# Properties predicted by machine learning for materials that may not exist (not first-principles results)

Formula	Space group	Theory	Bulk over shear modulus
Mn2CrTaO6	R3	ML-r2SCAN+U	2.21
AgBaSe$_{2}$	I$\bar{4}$2d	ML-r2SCAN+rVV10	3.17
In₂Zn₂YTa	P3̄m1	ML-r2SCAN meta-GGA	1.51
Sc$_{2}$VSnBiTe$_{3}$	Cm	ML-r2SCAN meta-GGA	1.74
Sc$_{21}$Zr$_{6}$N$_{26}$	R$\bar{3}$m	ML-r2SCAN meta-GGA	1.30
BaAgScSe3	P21/m	ML-r2SCAN meta-GGA	1.94
barium orthostannate	P2$_{1}$/c	ML-r2SCAN meta-GGA	2.35
SrRhPtAl$_{5}$	P$\bar{6}$m2	ML-r2SCAN meta-GGA	1.98
Ag$_{3}$Si	Pnma	ML-r2SCAN meta-GGA	3.34
neodymium iridate	P2$_{1}$	ML-r2SCAN meta-GGA	2.57
CsNdZn$_{3}$Bi$_{3}$	Cmme	ML-r2SCAN+rVV10	1.80
Mg$_{2}$Al	P6$_{3}$/mmc	ML-r2SCAN meta-GGA	2.08
Pt$_{3}$As	Pm$\bar{3}$m	ML-r2SCAN meta-GGA	7.40
Sr$_{2}$LiSi$_{2}$Ni$_{2}$Ir$_{2}$	Imm2	ML-r2SCAN meta-GGA	1.89
Ba3Rh4Sb	R-3m	ML-r2SCAN meta-GGA	3.26
Sr$_{2}$IrPdCo$_{4}$	Amm2	ML-r2SCAN meta-GGA	2.30
VFeInN	P$\bar{3}$m1	ML-r2SCAN meta-GGA	1.68
Ti2AuN	Cmcm	ML-r2SCAN meta-GGA	2.31
Rb$_{6}$HgSe$_{4}$	P6$_{3}$mc	ML-r2SCAN+rVV10	2.28
Ti$_{5}$V$_{10}$Ir$_{6}$	Pmma	ML-r2SCAN meta-GGA	2.02
Eu$_{2}$PdCuSb$_{2}$	P$\bar{6}$m2	ML-r2SCAN+rVV10	1.91
HfMgZn2Ga	I-4m2	ML-r2SCAN meta-GGA	1.56
Ti$_{4}$C$_{3}$B	Pm$\bar{3}$m	ML-r2SCAN meta-GGA	1.31
Ca$_{3}$Cu$_{2}$Al$_{9}$	Immm	ML-r2SCAN meta-GGA	1.34
ScCr2P	Cmcm	ML-r2SCAN meta-GGA	1.29
Y$_{2}$RuZn$_{7}$	P$\bar{4}$m2	ML-r2SCAN meta-GGA	3.51
YIr5Al4	P4/mmm	ML-r2SCAN meta-GGA	1.97
InMoO4F	P4/nmm	ML-r2SCAN meta-GGA	2.66
Ir$_{5}$Ge$_{4}$In	P4/mmm	ML-r2SCAN meta-GGA	3.63
BaLaAl$_{2}$O$_{7}$	P$\bar{1}$	ML-r2SCAN meta-GGA	2.33
SrPtGe$_{2}$Ga	I4mm	ML-r2SCAN meta-GGA	2.27
YPtIn$_{2}$	I4mm	ML-r2SCAN meta-GGA	2.13